Output of a DFT surrogate for real and hypothetical materials (not calculations)

With ML-HSE06+D3, we obtain for Ca<sub>7</sub>HgSn<sub>12</sub>O<sub>32</sub> (Cm) an estimated E<sub>g</sub> of 3.53 eV.